Rough figures, taken from calculations and perturbed at random.

Using approximate HSE06, we find that the pair binding energy (positive means attraction) for Li(Mg) (q = -1) + H(i) (q = -1) → (Li(Mg)-H(i)) (q = -2) for a Li-for-Mg substitution paired with a H interstitial in MgO is about -0.22 eV.
Within approximate r²SCAN, the pair binding energy (positive means attraction) for B(Si) (q = -1) + Hf(Si) (q = -1) → (B(Si)-Hf(Si)) (q = -2) for a B-for-Si substitution paired with a Hf-for-Si substitution in β-Si3N4 (remark: some electrons of B_Si–Hf_Si(-2) may be the host's own) comes to about -0.14 eV.
We report the approximate HSE06 pair binding energy (positive means attraction) for Al(C) (q = -1) + V(C) (q = 0) → (Al(C)-V(C)) (q = -1) for an Al-vacancy complex in cubic diamond (C) as about 6.6 eV.
System: an As-for-N substitution paired with a Li-for-Ga substitution in GaN (remark: As_N–Li_Ga can rearrange into a lower defect); functional: approximate HSE06; pair binding energy (positive means attraction) for As(N) (q = 0) + Li(Ga) (q = -2) → (As(N)-Li(Ga)) (q = -2): 0.77 eV.
